Surrogate-model predictions for materials that may not exist:

Task: estimate the ML-r²SCAN+rVV10 result for Ga0.7Ti0.3O1.65 glass (remark: a learned potential made the glass).
Answer: ΔEf -2.44 eV/atom